Estimates from a network trained on simulations for known or invented materials:

Q: What does ML-DFT-r2SCAN give for Ba1 Ga2 Y2 Zn1 (space group Cmcm)?
A: The permittivity at 633 nm (ε1) is -1.